ML-r2SCAN meta-GGA gives La6NiAg3Pd18Au8 (space group C2/m) an avg. Im ε_inter for λ from 800 to 2500 nm of 35.7.
ML-r2SCAN meta-GGA gives the Sr-Pb-Zn-In compound SrPb2Zn2In2 (space group R-3m) an avg. Im ε_inter for λ from 800 to 2500 nm of 38.6.
ML-r2SCAN meta-GGA predicts that Zr3Ta4Mn4Co2Pt6 (space group I4mm) has an avg. Im ε_inter for λ from 800 to 2500 nm of 39.2.
ML-r2SCAN meta-GGA predicts that the Ni-Pd-Pt compound NiPd4Pt4 (space group I4/mmm) has an avg. Im ε_inter for λ from 800 to 2500 nm of 60.0.
ML-r2SCAN meta-GGA predicts that the Sr-Ag-Cu-Al compound SrAgCuAl2 (space group Imm2) has an avg. Im ε_inter for λ from 800 to 2500 nm of 29.2.
ML-r2SCAN meta-GGA predicts that the Pt-Pd-In compound Pt2PdIn2 (space group Immm) has an avg. Im ε_inter for λ from 800 to 2500 nm of 26.6.
ML-r2SCAN meta-GGA predicts that Mg2FeCo9Ni4Pt2 (space group P-4m2) has an avg. Im ε_inter for λ from 800 to 2500 nm of 44.8.
ML-r2SCAN meta-GGA predicts that Fe2Co2Pd3 (space group Cmmm) has an avg. Im ε_inter for λ from 800 to 2500 nm of 37.5.
ML-r2SCAN meta-GGA gives the Pt-Rh-Mg compound Pt2RhMg (space group P4/mmm) an avg. Im ε_inter for λ from 800 to 2500 nm of 53.7.
ML-r2SCAN meta-GGA gives Ga6Fe2Cu8RuPt8 (space group P-62m) an avg. Im ε_inter for λ from 800 to 2500 nm of 48.9.
ML-r2SCAN meta-GGA predicts that the Sc-Zn-Ga-Ag compound ScZn2Ga9Ag3 (space group P3m1) has an avg. Im ε_inter for λ from 800 to 2500 nm of 80.3.
ML-r2SCAN meta-GGA predicts that TaBe4C5 (tantalum beryllium carbide) (space group Immm) has an avg. Im ε_inter for λ from 800 to 2500 nm of 12.2.
ML-r2SCAN meta-GGA gives the Ga-Ta-Mo compound GaTa2Mo (space group Immm) an avg. Im ε_inter for λ from 800 to 2500 nm of 32.7.
ML-r2SCAN meta-GGA gives the W-Pd-Rh compound WPdRh2 (space group P4/mmm) an avg. Im ε_inter for λ from 800 to 2500 nm of 55.4.
ML-r2SCAN meta-GGA gives CuAu14Al (space group I4mm) an avg. Im ε_inter for λ from 800 to 2500 nm of 31.0.
ML-r2SCAN meta-GGA gives the Au-Al-Sn compound Au3AlSn2 (space group Pm) an avg. Im ε_inter for λ from 800 to 2500 nm of 55.6.
ML-r²SCAN+rVV10 gives Ba2RhN (barium rhodium nitride) (space group P4/mmm) an avg. Im ε_inter for λ from 800 to 2500 nm of 10.7.
ML-r2SCAN meta-GGA predicts that Ni2SnZn3 (space group P4/mmm) has an avg. Im ε_inter for λ from 800 to 2500 nm of 38.9.
ML-r2SCAN meta-GGA predicts that Y3Zn7NiAg4Pt (space group P63mc) has an avg. Im ε_inter for λ from 800 to 2500 nm of 49.8.
ML-r2SCAN meta-GGA gives La2SbP3Pt3Rh (space group P4/mmm) an avg. Im ε_inter for λ from 800 to 2500 nm of 28.5.
ML-r2SCAN meta-GGA predicts that the La-Pr-Sn compound LaPr2Sn7 (space group Cmmm) has an avg. Im ε_inter for λ from 800 to 2500 nm of 50.5.
ML-r2SCAN meta-GGA predicts that the Sn-Mo compound SnMo5 (space group P63/mcm) has an avg. Im ε_inter for λ from 800 to 2500 nm of 47.2.
ML-r2SCAN meta-GGA gives La6Zr9Co3Cu3C11 (space group P4mm) an avg. Im ε_inter for λ from 800 to 2500 nm of 29.4.
ML-r2SCAN meta-GGA predicts that Pt3Mg2Sb (space group Cmc21) has an avg. Im ε_inter for λ from 800 to 2500 nm of 41.7.